Approximate values from a learned model for materials that may not exist (not calculations)

ML-HSE06 + SOC predicts that the interface of Al0.0625Ga0.9375As with GaAs0.75Sb0.25, pseudomorphic on InP(110) (remark: this method failed a lab check) has a conduction-band offset (GaAs0.75Sb0.25 minus Al0.0625Ga0.9375As) of 0.10 eV.
ML-HSE06 + SOC gives Zn0.6875Mg0.3125S0.4375Se0.5625/ZnS0.4375Te0.5625 on Ge(110) (remark: this method failed a lab check) a conduction-band offset (ZnS0.4375Te0.5625 minus Zn0.6875Mg0.3125S0.4375Se0.5625) of 0.28 eV.
ML-HSE06 + SOC gives the interface of In0.3125Al0.3125Ga0.375Sb0.25P0.75 with In0.1875Ga0.8125As0.6875P0.3125, pseudomorphic on GaP0.6875Sb0.3125(001) (remark: this method failed a lab check) a conduction-band offset (In0.1875Ga0.8125As0.6875P0.3125 minus In0.3125Al0.3125Ga0.375Sb0.25P0.75) of -0.30 eV.
ML-HSE06 + SOC predicts that In0.9375Ga0.0625As/Hg0.4375Cd0.125Mg0.4375S0.75Se0.25 on Al0.625Ga0.375P(001) (remark: this method failed a lab check) has a conduction-band offset (Hg0.4375Cd0.125Mg0.4375S0.75Se0.25 minus In0.9375Ga0.0625As) of 0.02 eV.